Machine-learning estimates, not calculations

TaSb2(10-1) on a LaGaO3(110) substrate; ML-predicted r2SCAN+rVV10 (remark: this method failed a lab check: work of separation); work of interfacial separation 0.66 J m-2
TiSi(110) on a La2SiO5(10-1) substrate; ML-predicted r2SCAN+rVV10 (remark: this method failed a lab check: work of separation); work of interfacial separation 1.26 J m-2
P6222 TaGe2(0001) on Immm CsS(010); ML-predicted r2SCAN+rVV10 (remark: this method failed a lab check: work of separation); work of interfacial separation 0.99 J m-2
Bi2Se3(0001) on an InAs(111)A substrate; ML-predicted r2SCAN+rVV10; work of interfacial separation 0.58 J m-2
Mo3Te4(10-11) on an Os(0001) substrate; ML-predicted r2SCAN+rVV10; work of interfacial separation 1.96 J m-2
YH2(111) on a Si(111) substrate; ML-predicted r2SCAN+rVV10 (remark: this method failed a lab check: work of separation); work of interfacial separation 2.78 J m-2
ZnO(10-10) on a CdGeAs2(100) substrate; ML-predicted r2SCAN+rVV10; work of interfacial separation 1.04 J m-2
Cs(111) on a ZnTe(111)B substrate; ML-predicted r2SCAN+rVV10 (remark: this method failed a lab check: work of separation); work of interfacial separation 0.93 J m-2
Co2MnSi(111) on a Zn2V2O7(110) substrate; ML-predicted r2SCAN+rVV10 (remark: this method failed a lab check: work of separation); work of interfacial separation 1.99 J m-2
γ-LiAlO2-structured LiAlO2(100) with a Pd(001) overlayer; ML-predicted r2SCAN+rVV10 (remark: this method failed a lab check: a work of adhesion's change between two substrates); work of separation (WoS) 0.81 J m-2
FeB-structured TiSi(001) with a Mg(0001) overlayer; ML-predicted r2SCAN+rVV10 (remark: this method has passed no lab check, and failed one on pairs that react); work of separation (WoS) 1.65 J m-2
PtSn2(111) on a PtO2(010) substrate; ML-predicted r2SCAN+rVV10 (remark: this method failed a lab check: work of separation); work of interfacial separation 2.33 J m-2
NdRhO3(001) on a RbAu(110) substrate; ML-predicted r2SCAN+rVV10; work of interfacial separation 1.33 J m-2
K2Pt(111) on a hexagonal GaN(10-10) substrate; ML-predicted r2SCAN+rVV10; work of interfacial separation 0.82 J m-2
MoP(0001) on an AlB2-type YSi2(10-10) substrate; ML-predicted r2SCAN+rVV10; work of interfacial separation 4.46 J m-2
Ni(001) on B-ended AlB2(0001) (aluminium diboride structure); ML-predicted r2SCAN+rVV10 (remark: this method has passed no lab check, and failed one on pairs that react); work of separation (WoS) 4.36 J m-2
Pm-3m YbIn(111) on Pm-3m TbHg(111); ML-predicted r2SCAN+rVV10; work of interfacial separation 2.81 J m-2
PbS(100) on a ZrOS(100) substrate; ML-predicted r2SCAN+rVV10; work of interfacial separation 1.13 J m-2
rhombohedral trifluoride-structured AlF3(11−20) with a Ni(001) overlayer; ML-predicted r2SCAN+rVV10 (remark: this method failed a lab check: a work of adhesion's change between two substrates); work of separation (WoS) 0.4 J m-2
fcc Co(110) on a TbN(100) substrate; ML-predicted r2SCAN+rVV10 (remark: this method failed a lab check: work of separation); work of interfacial separation 2.57 J m-2
Nb2Se3(10-1) on a Sr2Ta2O7(010) substrate; ML-predicted r2SCAN+rVV10 (remark: this method failed a lab check: work of separation); work of interfacial separation 0.34 J m-2
K2PtS2(011) on a BaMoO4(101) substrate; ML-predicted r2SCAN+rVV10; work of interfacial separation 0.5 J m-2
Nb(110) on NiSi(111) (MnP structure); ML-predicted r2SCAN+rVV10 (remark: this method has passed no lab check, and failed one on pairs that react); work of separation (WoS) 4.21 J m-2
Pm-3m CoGa(111) on Pmmn TaNi3(010); ML-predicted r2SCAN+rVV10; work of interfacial separation 4.84 J m-2